Properties predicted by machine learning for possibly hypothetical materials.

Formula & Space group & Case & Method & Remark & Result \\
\hline
NdBiAl$_2$O$_6$ & #44 & - & ML-DFT-r2SCAN & - & electronic permittivity by r2SCAN 5.0 \\
SrSiO3 & P-1 & (001) surface, from the bulk band edges & ML-DFT-r2SCAN & - & ionization potential 6.0 eV \\
two-layer SnSb$_2$Te$_4$ slab & - & - & ML-r2SCAN+rVV10 & this method failed a lab check & work of separation 0.33 J/m² \\
CaHf$_{0.25}$Ti$_{0.75}$O$_3$–lead metastannate heterointerface (substrate: PbSnO$_3$(001)) & - & - & an ML model of a dielectric-dependent hybrid + SOC & this method failed a lab check & electron barrier from the first layer into the second -0.2 eV \\
I$\bar{4}$ zinc aluminum selenide (001) contacted by Im$\bar{3}$m Ir$_3$Ge$_7$(100) & - & - & ML-r2SCAN+rVV10 with HSE06 band edges & this method failed a lab check & electron barrier 1.5 eV \\
W–Ge–O glass (23.3 at.% W, 2.3 at.% Ge and 74.4 at.% O) & - & - & ML-DFT-r2SCAN & a learned potential made the glass & static dielectric constant 11 \\
ZrNi$_2$Si$_2$ on aluminum nitride (0001) & - & - & ML-DFT-r2SCAN & - & interface energy 2.1 J/m² \\
Sc$_2$Mg$_3$N & #164 & neutral nitrogen monovacancy, at the N-rich extreme & ML-DFT-r2SCAN & - & defect formation energy 4.3 eV \\
CuPd(110) on CaMoO4(001) (scheelite structure) & - & - & ML-r2SCAN+rVV10 with HSE06 band edges & - & electron barrier 0.8 eV \\
Ba$_8$CaMg$_2$Mn$_3$O$_{14}$ & #2 & (001)-oriented surface, from the bulk band edges & ML-r2SCAN+U & - & ionization potential 2.6 eV \\
Mg–Ta–La–O glass (16.6 at.% Mg, 15.9 at.% Ta, 4.4 at.% La and 63 at.% O) & - & - & ML-r2SCAN+rVV10 & a learned potential made the glass & Young's modulus 106 GPa \\
lead titanate–silver niobate heterointerface (substrate: LaScO$_3$(001)) & - & - & an ML model of a dielectric-dependent hybrid + SOC & this method failed a lab check & electron barrier from the first layer into the second -0.4 eV \\